Rough figures, taken from calculations and perturbed at random.

The approximate DFT-HSE06 number for the E$_{bind}$ for neutral pair from neutral constituents (> 0 is attractive) of Ca on Al's site next to Cl on O's site in alpha-Al2O3 (R-3c) is about 7.50 eV.
Approximate r2SCAN (VASP, relaxed, spin orbit: False) puts the energy of segregation from the bulk for Sb_Si at the a-Ti$_{0.50}$(Si,Ge)0.50/Si$_{0.5}$Ge$_{0.5}$ contact (sample 11, plane 2, site 1, neighbours: 3 Ge, 1 Si) at -1.04 eV.
Approximate DFT-HSE06 E$_{bind}$ for p-type limit, E$_F$ = E$_v$ (> 0 is attractive) for Si on In's site next to Zn on In's site in zinc-blende InP (F-43m): about 0.57 eV.
The approximate DFT-r2SCAN number for the migration barrier ΔE$_m$ in all three dimensions (upper limit) of vacancy-mediated beryllium diffusion on the gallium sublattice in monoclinic gallium oxide (C2/m, β-phase, net charge -4) (remark: The guest and the vacancy have formal charges of one sign, so they may repel, and be kept together only by the definition) is 2.09 eV.
Checked the approximate DFT-r2SCAN E$_{bind}$ for (Ge$_{\mathrm{Si}}$-H$_{\mathrm{i}}$)$^{+}$ from Ge$_{\mathrm{Si}}^{0}$ + H$_{\mathrm{i}}^{+}$ (> 0 is attractive) for the hydrogen interstitial paired with a germanium substitutional in silicon and got -0.05 eV.
Method: approximate DFT-r2SCAN; property: E$_{rel}$ (lowest found at r = 4.55 Å, q = 0, zero at the nearest pair); structure: a lanthanum atom occupying a zirconium lattice site paired with a fluorine atom occupying an oxygen lattice site in zircon-type ZrSiO$_4$; value: about 0.27 eV.
For Pbca HfO2(001) on P2/c ScTaO4(010), the work of separation (WoS) expected from approximate r2SCAN+rVV10 is about 3.11 J/m2.
For N on O's site next to Nb on Sn's site in rutile SnO2 (P42/mnm), the E$_{bind}$ for neutral pair from neutral constituents (> 0 is attractive) at the approximate DFT-HSE06 level of theory is 1.3 eV.
With exchange and correlation described by approximate r2SCAN (Ansatz, unrelaxed, k points: 2), the energy of segregation from the bulk for a-Ti$_{0.50}$(Si,Ge)0.50/Si$_{0.5}$Ge$_{0.5}$ (contact sample 4, dopant: Ga on Ge, plane 4, site 3, NN: 1 Ge, 3 Si) is -0.33 eV.
For the hydrogen interstitial paired with an arsenic vacancy in cubic boron arsenide (F$\bar{4}$3m) (remark: v_As–H_i(0) can rearrange into a lower defect; v_As–H_i can rearrange into a lower defect; v_As(0) can rearrange into a lower defect), the E$_{bind}$ for neutral pair from neutral constituents (> 0 is attractive) at the approximate DFT-HSE06 level of theory is about 3.88 eV.
The approximate PBE0 prediction for the (2+/+) charge transition level above the VBM of a lanthanum atom occupying a hafnium lattice site paired with a fluorine atom occupying an oxygen lattice site in baddeleyite-type hafnium oxide (remark: the host may rearrange around F_O–La_Hf(+2)) is 0.07 eV.
System: H in an interfacial interstitial site of the Si$_{0.75}$Ge$_{0.25}$/Si(001) heterostructure (1.69×10¹⁴ cm⁻²) (remark: the alloy is an ordered stand-in); functional: approximate DFT-r2SCAN; energy to transfer the dopant from the Si$_{0.75}$Ge$_{0.25}$ interior to the interface: -0.07 eV.
The (3-/4-) charge transition level below the CBM obtained with approximate DFT-HSE06 for a tantalum atom occupying a hafnium lattice site paired with an aluminum atom occupying a zirconium lattice site in monoclinic ordered Hf$_{0.5}$Zr$_{0.5}$O$_2$ (Pc, ordered arrangement of the alloy atoms) (remark: some electrons of Al_Zr–Ta_Hf(-3) may be the host's own; some electrons of Al_Zr–Ta_Hf(-4) may be the host's own) is 0.44 eV.
